Approximate values from a learned model (not simulated directly):

TbCuZn in P6<sub>3</sub>/mmc; ML-DFT-r2SCAN; G: 23.9 GPa